Surrogate-model predictions

| Compound | Space group | System | Method | Result |
|---|---|---|---|---|
| InGaZnO4 | P2/m, No. 10 | complex of Na at the Zn position and Nb at the Ga position, ordered mixed crystal | estimated HSE06 | complex binding energy (Na_Zn^{-} + Nb_Ga^{2+} → (Na_Zn-Nb_Ga)^{+}, energy released on pairing) 0.82 eV |
| GaAs | - | complex of F at the As position and F in an interstitial position | estimated HSE06 | complex binding energy (F_As^{0} + F_i^{-} → (F_As-F_i)^{-}, energy released on pairing) 1.23 eV |
| 4H-SiC | P63mc, No. 186 | complex of Be at the Si position and vanadium in an interstitial position | estimated HSE06 | complex binding energy (Be_Si^{2-} + vanadium_i^{+} → (Be_Si-vanadium_i)^{-}, energy released on pairing) 2.42 eV |
| alpha-Al2O3 | R-3c, No. 167 | complex of Li at the Al position and Cl in an interstitial position | ML-HSE06 | complex binding energy (Li_Al^{2-} + Cl_i^{0} → (Li_Al-Cl_i)^{2-}, energy released on pairing) 0.74 eV |
| ferroelectric orthorhombic HfO2 | - | complex of Ag at the Hf position and Na in an interstitial position | estimated HSE06 | complex binding energy (neutral pair from neutral constituents, energy released on pairing) 5.55 eV |
| alpha-quartz GeO2 | - | complex of In at the Ge position and P at the Ge position | ML-estimated HSE06 | complex binding energy (In_Ge^{0} + P_Ge^{+} → (In_Ge-P_Ge)^{+}, energy released on pairing) 0.63 eV |
| Si | - | complex of Fe in an interstitial position and Li in an interstitial position | ML-predicted HSE06 | complex binding energy (Fermi energy at the valence band edge, energy released on pairing) -0.25 eV |
| alpha-quartz SiO2 | P3221, No. 154 | complex of Li in an interstitial position and Na in an interstitial position | ML-HSE06 | complex binding energy (Li_i^{+} + Na_i^{+} → (Li_i-Na_i)^{2+}, energy released on pairing) -1.1 eV |